ML-r2SCAN+rVV10 predicts that the Fe(110)/1L-Bi2Te3 contact has a W_ad (unrelaxed) of 2.30 J/m2. ML-r2SCAN+rVV10 gives the ZrSiSe/1L-HfS2 contact a W_ad (unrelaxed) of 0.25 J/m2. ML-r2SCAN+rVV10 predicts that the PtTe2/1L-SnSe2 contact has a W_ad (unrelaxed) of 0.31 J/m2. ML-r2SCAN+rVV10 gives the Rh(111)/1L-SnSe contact a W_ad (unrelaxed) of 2.00 J/m2.